Estimated by a model fitted to DFT

Hf3Te2(001) [I4/mmm] covered by Sc3InN(110) [Pm-3m] by ML-predicted r2SCAN+rVV10 -> interface separation energy 1.22 J/m²
HfO2(010) [Pbca] covered by Nb5Si3(100) [I4/mcm] by ML-predicted r2SCAN+rVV10 (remark: this method failed a lab check: work of separation) -> interface separation energy 2.19 J/m²
BaSnO3(100) [Pm-3m] covered by Gd3BiO3(100) [C2/m] by ML-predicted r2SCAN+rVV10 -> interface separation energy 2.03 J/m²
Ta2C(10-10) [P-3m1] covered by IrSi(101) [Pnma] by ML-predicted r2SCAN+rVV10 -> interface separation energy 5.33 J/m²
TiNiSn(110) [F-43m] covered by Nb(110) [Im-3m] by ML-predicted r2SCAN+rVV10 (remark: this method failed a lab check: work of separation) -> interface separation energy 3.71 J/m²
AgCl(100) [Fm-3m] covered by TlBr(110) [Pm-3m] by ML-predicted r2SCAN+rVV10 -> interface separation energy 0.53 J/m²
Pt2Si(112) [I4/mmm] covered by TiN(100) [Fm-3m] by ML-predicted r2SCAN+rVV10 -> interface separation energy 1.81 J/m²
Ni2Si(001) [Pnma] covered by Zr2Se(110) [Pnnm] by ML-predicted r2SCAN+rVV10 -> interface separation energy 3.9 J/m²
Ag3PS4(100) [Pmn21] covered by TiN(100) [Fm-3m] by ML-predicted r2SCAN+rVV10 (remark: this method failed a lab check: work of separation) -> interface separation energy 0.89 J/m²
Nb3Te4(10-10) [P63/m] covered by MoP(10-10) [P-6m2] by ML-predicted r2SCAN+rVV10 -> interface separation energy 1.5 J/m²
P6/mmm MgB2(10-10) on Im-3m Li(110) by ML-predicted r2SCAN+rVV10 -> interface separation energy 2.97 J/m²
InF3(01-12) [R-3c] covered by LaAlO3(110) [Pm-3m] by ML-predicted r2SCAN+rVV10 -> interface separation energy 2.13 J/m²
BeSe(100) [F-43m] covered by Cu(100) [Fm-3m] by ML-predicted r2SCAN+rVV10 (remark: this method failed a lab check: work of separation) -> interface separation energy 1.55 J/m²
Bi2Te3(0001) [R-3m] covered by AgAlTe2(101) [I-42d] by ML-predicted r2SCAN+rVV10 -> interface separation energy 0.2 J/m²
SnS(100) [Pnma] covered by TaN(100) [Fm-3m] by ML-predicted r2SCAN+rVV10 (remark: this method failed a lab check: work of separation) -> interface separation energy 0.74 J/m²
P6/mmm NdGa2(0001) on C2/m TaSb2(10-1) by ML-predicted r2SCAN+rVV10 -> interface separation energy 2.13 J/m²
Fm-3m Fe3Si(110) on Cmcm YGe3(010) by ML-predicted r2SCAN+rVV10 -> interface separation energy 3.2 J/m²
Nb5Se4(100) [I4/m] covered by ZrNi3(10-10) [P63/mmc] by ML-predicted r2SCAN+rVV10 -> interface separation energy 1.62 J/m²
Cmcm ScGe2(010) on C2/c MgGeO3(110) by ML-predicted r2SCAN+rVV10 (remark: this method failed a lab check: work of separation) -> interface separation energy 1.32 J/m²
SrBiO3(010) [P21/c] covered by Cr(110) [Im-3m] by ML-predicted r2SCAN+rVV10 (remark: this method failed a lab check: work of separation) -> interface separation energy 4.05 J/m²
Ca(001) on LaAlO3(11−20) (rhombohedral perovskite structure) by ML-predicted r2SCAN+rVV10 (remark: this method failed a lab check: a work of adhesion's change between two substrates) -> work of interfacial separation per unit area 1.11 J/m²
Nb2AlC(0001) [P63/mmc] covered by PdGe(011) [Pnma] by ML-predicted r2SCAN+rVV10 -> interface separation energy 3.62 J/m²
BaF2(110) [Fm-3m] covered by GeO2(10-11) [P3121] by ML-predicted r2SCAN+rVV10 -> interface separation energy 0.93 J/m²
Pnma NiGe(001) on Fm-3m Ca(111) by ML-predicted r2SCAN+rVV10 -> interface separation energy 2.36 J/m²